ML-HSE06 + spin-orbit coupling gives AlAs1−xPx (x = 0.6875)/Si1−xGex (x = 0.21875), (110) orientation, at the in-plane lattice constant of GaAs (remark: this method failed a lab check) a hole barrier from the first layer into the second of -0.85 eV.